Estimated by a model fitted to DFT

Compound	Theory	Remark	Result
Fm-3m Au(111) on R-3m KErS2(10-14)	ML-r2SCAN+rVV10	this method failed a lab check: work of separation	work of separation (WoS) 0.88 J m⁻²
orthorhombic BaPd(010) deposited on orthorhombic OsSb₂(010)	ML-r2SCAN+rVV10	this method failed a lab check: work of separation	work of separation (WoS) 1.38 J m⁻²
Im-3m Na(111) on P4/nmm HfSiS(001)	ML-r2SCAN+rVV10	-	work of separation (WoS) 0.61 J m⁻²
trigonal Te(101̄0) deposited on cubic Gd₂Sn₂O₇(110)	ML-r2SCAN+rVV10	-	work of separation (WoS) 0.31 J m⁻²
hexagonal ThIr₅(0001) deposited on hexagonal YCu₅(112̄1)	ML-r2SCAN+rVV10	-	work of separation (WoS) 4.46 J m⁻²
cubic Pd(110) deposited on orthorhombic Ca₃Ti₂O₇(100)	ML-r2SCAN+rVV10	this method failed a lab check: work of separation	work of separation (WoS) 1.31 J m⁻²
cubic VTc(110) deposited on tetragonal PbBrF(001)	ML-r2SCAN+rVV10	this method failed a lab check: work of separation	work of separation (WoS) 0.99 J m⁻²
orthorhombic Ru₂Si(001) deposited on cubic V₃Si(110)	ML-r2SCAN+rVV10	-	work of separation (WoS) 5.99 J m⁻²
cubic K₂Se(111) deposited on tetragonal ZrO₂(100)	ML-r2SCAN+rVV10	-	work of separation (WoS) 0.49 J m⁻²
cubic ErAs(100) deposited on monoclinic Ca₃WO₆(101̄)	ML-r2SCAN+rVV10	this method failed a lab check: work of separation	work of separation (WoS) 1.17 J m⁻²
cubic Co₂MnGa(110) deposited on hexagonal MoS₂(0001)	ML-r2SCAN+rVV10	this method failed a lab check: work of separation	work of separation (WoS) 0.98 J m⁻²
tetragonal Y₂BiO₂(001) deposited on cubic RuAl(110)	ML-r2SCAN+rVV10	-	work of separation (WoS) 2.82 J m⁻²
tetragonal SrGa₄(103) deposited on tetragonal K₂UO₄(001)	ML-r2SCAN+rVV10	this method failed a lab check: work of separation	work of separation (WoS) 0.52 J m⁻²
hexagonal Pt₂Ge(112̄1) deposited on hexagonal Pt₂B(0001)	ML-r2SCAN+rVV10	-	work of separation (WoS) 3.26 J m⁻²
Cd(0001) on LaPO4(001) (monazite structure)	ML-r2SCAN+rVV10	this method failed a lab check: a work of adhesion's change between two substrates	interfacial cleavage energy 0.43 J m⁻²
cubic NdZn(100) deposited on cubic HfW₂(110)	ML-r2SCAN+rVV10	-	work of separation (WoS) 3.61 J m⁻²